Estimated by a model fitted to DFT

[estimated r²SCAN+rVV10] Pnma Ni2Ge(001) on P63/mmc Ta3AlC2(0001): W_sep = 4.86 J/m2
[estimated r²SCAN+rVV10] P63/m Nb3Se4(10-10) on P63/mmc AuSn(10-11): W_sep = 1.25 J/m2
[estimated r²SCAN+rVV10] orthorhombic Cu2ZnSiS4(110)/orthorhombic BiCuS2(001) interface: W_sep = 0.4 J/m2
[estimated r²SCAN+rVV10] P-3m1 Ni2In3(0001) on Ibam Ti6Ge5(011): W_sep = 2.43 J/m2